Surrogate-model predictions for real and hypothetical materials (not simulated directly).

ML-r²SCAN with hybrid band edges run on a-Ho₀.₉Ba₀.₁O₁.₄₅–GaN interface (remark: a learned potential made the glass; this method failed a lab check; 4f levels left out) finished: electron injection barrier = 1.38 eV
ML-r²SCAN with hybrid band edges run on a-Si₀.₇Y₀.₃O₁.₈₅–Si interface (remark: a learned potential made the glass; this method failed a lab check) finished: electron injection barrier = 2.38 eV
ML-r²SCAN with hybrid band edges run on a-Hf₀.₈Y₀.₂O₁.₉–GaN interface (remark: a learned potential made the glass; this method failed a lab check) finished: electron injection barrier = 1.81 eV
ML-r²SCAN with hybrid band edges run on a-Ho₂O₃–GaSb interface (remark: a learned potential made the glass; this method failed a lab check; 4f levels left out) finished: electron injection barrier = 1.97 eV
ML-r²SCAN with hybrid band edges run on a-AlScO₃–InAs interface (remark: a learned potential made the glass; this method failed a lab check) finished: electron injection barrier = 3.61 eV
ML-r²SCAN with hybrid band edges run on a-Pt₀.₇Mg₀.₃O₁.₇–4H-SiC interface (remark: a learned potential made the glass; this method failed a lab check) finished: electron injection barrier = 0.30 eV
ML-r²SCAN with hybrid band edges run on a-Ga₀.₈Zr₀.₂O₁.₃₇N₀.₁₅–GaN interface (remark: a learned potential made the glass; this method failed a lab check) finished: electron injection barrier = 0.66 eV
ML-r²SCAN with hybrid band edges run on a-B₂Ca₂O₅–Si interface (remark: a learned potential made the glass; this method failed a lab check) finished: electron injection barrier = 2.16 eV